{"compound": "cubic Ti-Zn compound Ti3Zn", "space_group": "Pm-3m", "method": "ML-DFT (r2SCAN)", "intraband plasma frequency [eV]": 2.7}
{"compound": "monoclinic Sr-Mg-Zn compound Sr4Mg3Zn2", "space_group": "C2/m", "method": "ML-DFT (r2SCAN)", "intraband plasma frequency [eV]": 3.1}
{"compound": "orthorhombic Ba2Pd5Ge4 (barium palladium germanide)", "space_group": "Fmmm", "method": "ML-DFT (r2SCAN)", "intraband plasma frequency [eV]": 3.5}
{"compound": "rhombohedral Ba-Ca-Mg-Sn compound BaCa2Mg2Sn2", "space_group": "R-3m", "method": "ML-DFT (r2SCAN)", "intraband plasma frequency [eV]": 1.9}
{"compound": "Zr3In4Sn2", "space_group": "C2/m", "method": "ML-DFT (r2SCAN)", "intraband plasma frequency [eV]": 3.4}
{"compound": "tetragonal LaVON", "space_group": "P4/nmm", "method": "ML-DFT (r2SCAN)", "intraband plasma frequency [eV]": 3.0}
{"compound": "trigonal Ba2Ca2Ga6CoPd", "space_group": "P3m1", "method": "ML-DFT (r2SCAN)", "intraband plasma frequency [eV]": 2.8}
{"compound": "cubic Ba6Sn2NS", "space_group": "Fm-3m", "method": "ML-DFT (r2SCAN)", "intraband plasma frequency [eV]": 2.0}
{"compound": "orthorhombic LiN (lithium nitride)", "space_group": "Immm", "method": "ML-DFT (r2SCAN)", "intraband plasma frequency [eV]": 3.8}
{"compound": "tetragonal Au-Sn compound AuSn2", "space_group": "I4/mcm", "method": "ML-DFT (r2SCAN)", "intraband plasma frequency [eV]": 7.0}
{"compound": "Y3Sc2Mg", "space_group": "P4/mmm", "method": "ML-DFT (r2SCAN)", "intraband plasma frequency [eV]": 2.3}
{"compound": "Sc5Rh2Zn", "space_group": "I4/mcm", "method": "ML-DFT (r2SCAN)", "intraband plasma frequency [eV]": 2.2}
{"compound": "tetragonal Sr-Pt-Au-Sn compound Sr2PtAu4Sn3", "space_group": "P-4m2", "method": "ML-DFT (r2SCAN)", "intraband plasma frequency [eV]": 4.6}
{"compound": "Ba2AcPt", "space_group": "Pnma", "method": "ML-DFT (r2SCAN)", "intraband plasma frequency [eV]": 1.6}
{"compound": "NiPt2Sn6", "space_group": "P-3m1", "method": "ML-DFT (r2SCAN)", "intraband plasma frequency [eV]": 5.5}
{"compound": "tetragonal Zr2Ni2Pd2InTi", "space_group": "P-4m2", "method": "ML-DFT (r2SCAN)", "intraband plasma frequency [eV]": 3.6}
{"compound": "Zn4OTe3", "space_group": "P-43m", "method": "ML-DFT (r2SCAN)", "intraband plasma frequency [eV]": 1.0}
{"compound": "orthorhombic Y6AsSi5", "space_group": "Cmmm", "method": "ML-DFT (r2SCAN)", "intraband plasma frequency [eV]": 3.0}
{"compound": "rhombohedral Zr-Ti-Mn compound Zr3TiMn8", "space_group": "R3m", "method": "an ML model of the bands' velocities (r²SCAN, with PBEsol's spin-orbit correction)", "plasma energy ħω_p (r2SCAN) [eV]": 2.5}
{"compound": "Ni2RhIr2", "space_group": "Immm", "method": "ML-DFT (r2SCAN)", "intraband plasma frequency [eV]": 5.5}
{"compound": "monoclinic Co-Cu-Ga compound Co4CuGa11", "space_group": "P2/m", "method": "ML-DFT (r2SCAN)", "intraband plasma frequency [eV]": 2.9}
{"compound": "tetragonal Fe-Co-Al compound Fe6CoAl", "space_group": "I4/mmm", "method": "ML-DFT (r2SCAN)", "intraband plasma frequency [eV]": 5.4}
{"compound": "BaCu2Ag5", "space_group": "Immm", "method": "ML-DFT (r2SCAN)", "intraband plasma frequency [eV]": 5.2}
{"compound": "rhombohedral Sr-Rh-Cu compound Sr4Rh2Cu", "space_group": "R-3m", "method": "ML-DFT (r2SCAN)", "intraband plasma frequency [eV]": 2.7}
{"compound": "Nb6RuAu", "space_group": "Pm-3", "method": "ML-DFT (r2SCAN)", "intraband plasma frequency [eV]": 3.3}
{"compound": "orthorhombic Ag-Au-Sn compound Ag4Au3Sn", "space_group": "Immm", "method": "ML-DFT (r2SCAN)", "intraband plasma frequency [eV]": 6.7}
{"compound": "monoclinic Y-Li-Au compound YLiAu4", "space_group": "C2/m", "method": "ML-DFT (r2SCAN)", "intraband plasma frequency [eV]": 5.1}
{"compound": "MnCo6Al5", "space_group": "P-3m1", "method": "ML-DFT (r2SCAN)", "intraband plasma frequency [eV]": 2.9}
{"compound": "Na2Ag3OsO6", "space_group": "C2/m", "method": "ML-DFT (r2SCAN)", "intraband plasma frequency [eV]": 1.3}
{"compound": "trigonal Ca-Mg-Ga-Sn compound Ca4Mg16Ga5Sn15", "space_group": "P3m1", "method": "ML-DFT (r2SCAN)", "intraband plasma frequency [eV]": 2.5}
{"compound": "orthorhombic Ba-Sr-In-Ag compound Ba4SrInAg5", "space_group": "Ibam", "method": "ML-DFT (r2SCAN)", "intraband plasma frequency [eV]": 2.3}
{"compound": "Ba6Ag2SnMo3", "space_group": "P4/mmm", "method": "ML-DFT (r2SCAN)", "intraband plasma frequency [eV]": 2.4}